compound	theory	remark	electron injection barrier [eV]
1L SnS₂ supported on NbC(100)	ML-r²SCAN+rVV10 with HSE06 band edges	this method failed a lab check	0.14
monolayer Bi2Te3 on Ag(100)	ML-r²SCAN+rVV10 with HSE06 band edges	this method failed a lab check	-0.81
1L ZrNCl supported on PdBi₂	ML-r²SCAN+rVV10 with HSE06 band edges	this method failed a lab check	0.14
1L Sb₂Te₃ supported on PdTe₂	ML-r²SCAN+rVV10 with HSE06 band edges	this method failed a lab check	0.10
1L WSi₂N₄ supported on Ru(101̄0)	ML-r²SCAN+rVV10 with HSE06 band edges	this method failed a lab check	0.64
1L PdSe₂ supported on Ni(100)	ML-r²SCAN+rVV10 with HSE06 band edges	this method failed a lab check	1.03
1L GeS supported on Pd(110)	ML-r²SCAN+rVV10 with HSE06 band edges	this method failed a lab check	1.14
1L ZrSe₃ supported on PdTe₂	ML-r²SCAN+rVV10 with HSE06 band edges	this method failed a lab check	0.41
1L WSSe (Se side down) supported on In(101)	ML-r²SCAN+rVV10 with HSE06 band edges	this method failed a lab check	0.70
1L BiOBr supported on Cu(100)	ML-r²SCAN+rVV10 with HSE06 band edges	this method failed a lab check	-0.51
monolayer ZrSe2 on VTe2	ML-r²SCAN+rVV10 with HSE06 band edges	this method failed a lab check	0.24
1L h-BN supported on Pt(100)	ML-r²SCAN+rVV10 with HSE06 band edges	this method failed a lab check	3.86
monolayer SnSe on Mo(111)	ML-r²SCAN+rVV10 with HSE06 band edges	this method failed a lab check	0.62
1L Bi₂Se₃ supported on HfN(100)	ML-r²SCAN+rVV10 with HSE06 band edges	this method failed a lab check	-0.88
1L Bi₂Te₃ supported on Ti(0001)	ML-r²SCAN+rVV10 with HSE06 band edges	this method failed a lab check	-0.61
1L GeSe supported on Bi(0001)	ML-r²SCAN+rVV10 with HSE06 band edges	this method failed a lab check	0.96
1L antimonene supported on Pt₃Sn(111)	ML-r²SCAN+rVV10 with HSE06 band edges	this method failed a lab check	0.82
1L SnSe supported on AuAl₂(111)	ML-r²SCAN+rVV10 with HSE06 band edges	this method failed a lab check	0.67
1L SnSe supported on WSi₂(110)	ML-r²SCAN+rVV10 with HSE06 band edges	this method failed a lab check	0.58
1L GaSe supported on ZrSiS	ML-r²SCAN+rVV10 with HSE06 band edges	this method failed a lab check	1.49
1L MoS₂ supported on CuZn(110)	ML-r²SCAN+rVV10 with HSE06 band edges	this method failed a lab check	0.47
1L TiS₃ supported on Pt(111)	ML-r²SCAN+rVV10 with HSE06 band edges	this method failed a lab check	0.24
1L HfSe₂ supported on Td-WTe₂	ML-r²SCAN+rVV10 with HSE06 band edges	this method failed a lab check	0.22
monolayer Sb2Te3 on Bi(01-12)	ML-r²SCAN+rVV10 with HSE06 band edges	this method failed a lab check	-0.15
1L SnSe supported on Ir(111)	ML-r²SCAN+rVV10 with HSE06 band edges	this method failed a lab check	0.77
1L MoTe₂ supported on CoSi₂(110)	ML-r²SCAN+rVV10 with HSE06 band edges	this method failed a lab check	0.57
1L α-In₂Se₃ (octahedral In down) supported on PdBi₂	ML-r²SCAN+rVV10 with HSE06 band edges	this method failed a lab check	-0.50
1L SnS supported on NbN(100)	ML-r²SCAN+rVV10 with HSE06 band edges	this method failed a lab check	0.53
1L PtSe₂ supported on PdBi₂	ML-r²SCAN+rVV10 with HSE06 band edges	this method failed a lab check	0.56
1L ZrNCl supported on Td-WTe₂	ML-r²SCAN+rVV10 with HSE06 band edges	this method failed a lab check	0.21
1L GeS supported on Al(100)	ML-r²SCAN+rVV10 with HSE06 band edges	this method failed a lab check	0.91
1L WSi₂N₄ supported on Ag(100)	ML-r²SCAN+rVV10 with HSE06 band edges	this method failed a lab check	0.61